compound & symmetry & case & method & remark & result \\
\hline
Al$_{4}$IrRhSm$_{2}$ & Amm2, no. 38 & - & ML-r²SCAN & - & ω$_{p}$ 3.8 eV \\
Cd$_{3}$Ga$_{4}$O$_{24}$V$_{6}$ & P$\bar{1}$, no. 2 & - & ML-HSE & - & clamped-ion dielectric permittivity ε(∞) 3.8 \\
CdCu$_{2}$O$_{4}$ & I4$_{1}$/a, no. 88 & Cd and Cu on each other's sites, charge: 0 & ML-r²SCAN & - & defect formation energy E$_{form}$ of a closely spaced antisite pair 3.2 eV \\
Al$_{2}$In$_{5}$Ir$_{9}$ & P4/mmm, no. 123 & - & ML-r²SCAN & - & formation energy per atom -0.3 eV atom⁻¹ \\
amorphous Sb27Ge3Se70 & - & - & ML-r²SCAN & a learned potential made the glass & static relative permittivity 21 \\
GaLa$_{3}$O$_{6}$ & Cmc2$_{1}$, no. 36 & substitutional Mg on the Ga site & ML-HSE & further charges may be stable & charge-state transition level (0/1-) referenced to the VBM 0.8 eV \\
IrSbSe & Pca21 & neutral Se vacancy, Se-rich & ML-r²SCAN & - & formation energy E$_{f}$ 3.9 eV \\
AuB$_{5}$BaO$_{10}$ & P2$_{1}$/c, no. 14 & - & ML-HSE & - & predicted electronic band gap 3.6 eV \\
LiTaO$_{3}$(10$\bar{1}$0) (lithium niobate structure)–Ru(0001) interface & - & - & ML-r2SCAN+rVV10 with HSE06 band edges & - & electron injection barrier 1.6 eV \\
KNdO$_{2}$(0001) [R$\bar{3}$m] with an α-Ti$_{3}$SiC$_{2}$(0001) overlayer & - & - & ML-r2SCAN+rVV10 with HSE06 band edges & this method failed a lab check; 4f levels left out & electron injection barrier 4.4 eV \\
Sn(100) on LaAlO3(10−14) (rhombohedral perovskite structure) & - & - & ML-r2SCAN+rVV10 & this method failed a lab check & work of interfacial separation per unit area 0.7 J m⁻² \\
C$_{16}$H$_{16}$N$_{2}$O$_{5}$S & P2$_{1}$, no. 4 & substitutional K on the N site & ML-DD-RSH-CAM & further charges may be stable & charge-state transition level (1+/0) referenced to the VBM 1.9 eV \\